According to ML-r2SCAN, orthorhombic La2 Pd1 Si3 (Fmmm, no. 69) has a plasma energy in r2SCAN of 2.61 eV.
At the ML-r2SCAN level, tetragonal Au5 Ba7 (I4/m, no. 87) shows a plasma frequency of 2.11 eV.
According to ML-r2SCAN, orthorhombic Mg1 Sn2 Zr1 (Cmcm, no. 63) has a plasma frequency of 3.16 eV.
At the ML-r2SCAN level, InMoZr4 (P4/mmm) shows a plasma frequency of 3.63 eV.
According to ML-r²SCAN, from the Fermi surface, rhombohedral C5 Ru1 Zr4 (R-3m, no. 166) has a mean plasma frequency of 3.00 eV.
At the ML-r2SCAN level, tetragonal Cu1 Mo4 Nb5 (P4/mmm, no. 123) shows a plasma frequency of 5.00 eV.
At the ML-r2SCAN level, tetragonal As1 Ge1 Hf4 (P4/mcc, no. 124) shows a plasma frequency of 3.56 eV.
At the ML-r2SCAN level, monoclinic C3 Cd3 In10 Si2 (P2_1/m, no. 11) shows a plasma frequency of 3.86 eV.
According to ML-r2SCAN, Mg2NiAl3 (P63/mmc) has a plasma frequency of 4.96 eV.
According to ML-r²SCAN, from the Fermi surface, tetragonal Cr1 Ru4 V5 (P4/mmm, no. 123) has a mean plasma frequency of 4.40 eV.
At the ML-r2SCAN level, orthorhombic As1 S2 Sc4 (Pnma, no. 62) shows a plasma frequency of 1.93 eV.
At the ML-r2SCAN level, LiSc2Te3 (P42/mnm) shows a plasma frequency of 2.78 eV.